To the reader: each result here is what a machine-learned model estimates the named functional would give, not a calculation or measurement. Some random noise has been added.

According to ML-predicted r2SCAN+rVV10, the work of separation (relaxed separated slabs minus the joined interface, per unit area, with the impurity on its preferred side) for a film of Cu(001) on ζ-Fe2N-type W2C(111) with C at 6.1 atoms per nm² at the interface (remark: this method has passed no lab check, and failed one on pairs that react) equals 2.66 J/m².
For an overlayer of In(101) on VN(001) (rock salt structure) with a sheet density of 5.2e14 F atoms per cm² at the buried interface (remark: this method has passed no lab check, and failed one on pairs that react), the relaxed separation energy per unit area at the ML-predicted r2SCAN+rVV10 level of theory is 1.0 J/m².
With the ML-predicted r2SCAN+rVV10 functional, the relaxed work of separation (impurity left on the energetically preferred surface) for an overlayer of Ru(0001) on δ-MoN-type MoN(10-10) with 4.1 atoms of N per square nanometre at the buried interface (remark: this method has passed no lab check, and failed one on pairs that react) works out to 1.89 J/m2.
Evaluating the interface segregation energy (lowest-energy interface site minus semiconductor bulk site) for an interstitial Mn atom at the junction of LaRh2 and Ge(110) (remark: an idealized interface) with ML-predicted r2SCAN gives -2.5 eV.
Here the relaxed adhesion energy (work per area to split the interface, minimized over which surface keeps the impurity) for Pb(111) deposited over a sheet density of 9.7e14 S atoms per cm² on Ti-ended Ti2AlC(0001) (211 MAX structure) (remark: not checked against measurements) is given by ML-predicted r2SCAN as 0.5 J/m2.
The value we adopt for the ML-predicted r2SCAN+rVV10 work of adhesion (energy per area to part the interface into relaxed surfaces, leaving the impurity where the energy is lower) of CuPd(110) on MgF2(101) (rutile structure) with 3.9 N atoms per square nanometre between them (remark: this method failed a lab check: a work of adhesion's change between two substrates) is 0.26 J/m².
In this work, the relaxed film-substrate work of separation for Ag(001) bonded to rock salt-type ZrN(001) with 1.1e15 Zr atoms per square centimetre in between (remark: not checked against measurements) at the ML-predicted r2SCAN level is 2.25 J/m2.
Method: ML-predicted r2SCAN; property: interface segregation energy (referenced to the dopant inside the semiconductor, negative if the best interface site attracts it); structure: a substitutional Zn atom at the Ge(001) face beneath a layer of amorphous HfO2 (remark: an idealized interface; a learned potential made the glass); value: about -0.2 eV.
With the ML-predicted r2SCAN functional, the bulk-to-interface segregation energy for one Mo atom in an interstitial position placed at the Yb-on-Si(001) interface (remark: an idealized interface) works out to -1.2 eV.
With ML-predicted r2SCAN+rVV10, the relaxed work of separation (cost per unit area of detaching the film, with the impurity on the more favourable face) for Sb(0001) deposited over Cl impurities at 4.4e14 cm⁻² on LaOBr(001) (matlockite structure) (remark: this method failed a lab check: a work of adhesion's change between two substrates) is 0.3 J/m².
The short answer is that the ML-predicted HSE06 interstitial detachment energy (cost of moving the added interstitial far from the cluster, all species neutral) for germanium containing interstitial Mo attached to a vacant site bordered by three Sn in substitutional positions is about 2.39 eV.
With exchange and correlation described by ML-predicted r2SCAN, the bulk-to-interface segregation energy for the Cl_i defect at an interface site in the WGe2 (MoSi2 type)/Si(110) stack (remark: an idealized interface) is -3.6 eV.
Result for Ge substituting for Si at the junction of ScAs and Si(001) (remark: an idealized interface), ML-predicted r2SCAN level, segregation energy per atom (most stable interface position minus a position inside the semiconductor): -0.03 eV.
For an interface between Nb and Ge(001) containing the Cr interstitial (remark: an idealized interface), the minimum segregation energy (interface minus semiconductor interior, at the most favourable site) expected from ML-predicted r2SCAN is about -3.0 eV.
Property: complex binding energy (sum of the two neutral formation energies minus that of the neutral pair); system: ZnS with one Fe atom in an interstitial position sitting right next to a single Nb interstitial; ML-predicted HSE06 value: about 2.3 eV.
The predicted binding energy (cost of moving the two defects far apart, all species neutral) for an extra Ni atom on the monolayer and Re at a site normally held by Mo side by side in monolayer MoS2, using ML-predicted HSE06, is about 1.3 eV.
Question: For a complex of vanadium on the Ge sublattice and Sr substituting for Si at nearest-neighbour separation in SiGe (F-43m) (remark: all defects neutral), what is the pair binding energy in ML-predicted HSE06? Answer: about 2.9 eV.
With exchange and correlation described by ML-predicted r2SCAN, the segregation energy per atom (most stable interface position minus a position inside the semiconductor) for the Ir2Si (Co2Si type)/Ge(001) interface with interstitial Mo (remark: an idealized interface) is about -2.85 eV.
